the LaSe/InP(110) interface was studied in ML-r2SCAN with HSE06 band edges (remark: this method failed a lab check), where its n-type Schottky barrier height equals 0.3 eV. Within ML-r2SCAN with HSE06 band edges, the Pd$_5$In$_3$/Cd$_2$SeTe(001) interface (remark: this method failed a lab check) is found to have an n-type Schottky barrier height of 0.1 eV. Within ML-r2SCAN with HSE06 band edges, the VSn$_2$/c-BN(110) interface (remark: this method failed a lab check) is found to have an n-type Schottky barrier height of 2.6 eV. the PtGe$_2$/diamond(110) interface was studied in ML-r2SCAN with HSE06 band edges (remark: this method failed a lab check), where its n-type Schottky barrier height equals 4.3 eV. Within ML-r2SCAN with HSE06 band edges, the Au$_2$Ga/AlGaSb$_2$(110) interface (remark: this method failed a lab check) is found to have an n-type Schottky barrier height of 0.6 eV. Within ML-r2SCAN with HSE06 band edges, the Pt$_3$Sn/O-terminated diamond(110) interface (remark: this method failed a lab check) is found to have an n-type Schottky barrier height of 3.1 eV. Within ML-r2SCAN with HSE06 band edges, the BeCu/Si(111) interface, with interfacial C (remark: this method failed a lab check) is found to have an n-type Schottky barrier height of 0.5 eV. Within ML-r2SCAN with HSE06 band edges, Ti5Si3 on β-Ga2O3(-201) (remark: this method failed a lab check) is found to have an n-type Schottky barrier height of -0.2 eV. Zr2Ni on F-terminated diamond(111) was studied in ML-r2SCAN with HSE06 band edges (remark: this method failed a lab check), where its n-type Schottky barrier height equals 0.5 eV. Within ML-r2SCAN with HSE06 band edges, the Mo$_2$C/Si(110) interface, with interfacial Al (remark: this method failed a lab check) is found to have an n-type Schottky barrier height of 0.5 eV. Within ML-r2SCAN with HSE06 band edges, ZrH on GaN(000-1) (remark: this method failed a lab check) is found to have an n-type Schottky barrier height of 0.5 eV. the TiS/β-Ga$_2$O$_3$(100) interface was studied in ML-r2SCAN with HSE06 band edges (remark: this method failed a lab check), where its n-type Schottky barrier height equals 0.1 eV. Within ML-r2SCAN with HSE06 band edges, the V$_3$B$_2$/InGaAs$_2$(001) interface (remark: this method failed a lab check) is found to have an n-type Schottky barrier height of 0.0 eV. Within ML-r2SCAN with HSE06 band edges, the HfGa$_2$/Si(100) interface, with interfacial Li (remark: this method failed a lab check) is found to have an n-type Schottky barrier height of 0.2 eV. the LaIr$_5$/ZnTe(001) interface was studied in ML-r2SCAN with HSE06 band edges (remark: this method failed a lab check), where its n-type Schottky barrier height equals 1.0 eV. the MoAl$_5$/ZnTe(001) interface was studied in ML-r2SCAN with HSE06 band edges (remark: this method failed a lab check), where its n-type Schottky barrier height equals 0.9 eV. Within ML-r2SCAN with HSE06 band edges, the TiCu/α-Ga$_2$O$_3$(0001) interface (remark: this method failed a lab check) is found to have an n-type Schottky barrier height of 0.0 eV. the IrTe$_2$/Si(110) interface was studied in ML-r2SCAN with HSE06 band edges (remark: this method failed a lab check), where its n-type Schottky barrier height equals 0.6 eV. YSn3 on O-terminated diamond(110) was studied in ML-r2SCAN with HSE06 band edges (remark: this method failed a lab check), where its n-type Schottky barrier height equals 3.9 eV. Within ML-r2SCAN with HSE06 band edges, the Sn$_4$As$_3$/InP(100) interface (remark: this method failed a lab check) is found to have an n-type Schottky barrier height of 0.3 eV. Within ML-r2SCAN with HSE06 band edges, the Fe$_3$Si/AlGaN$_2$(0001) interface (remark: this method failed a lab check) is found to have an n-type Schottky barrier height of 1.9 eV. Within ML-r2SCAN with HSE06 band edges, the ZrNi$_3$/Ge(111) interface (remark: this method failed a lab check) is found to have an n-type Schottky barrier height of 0.5 eV. V3Sn on Si(110) was studied in ML-r2SCAN with HSE06 band edges (remark: this method failed a lab check), where its n-type Schottky barrier height equals 0.4 eV. the La$_2$Ni$_3$/Ge(111) interface was studied in ML-r2SCAN with HSE06 band edges (remark: this method failed a lab check), where its n-type Schottky barrier height equals 0.5 eV.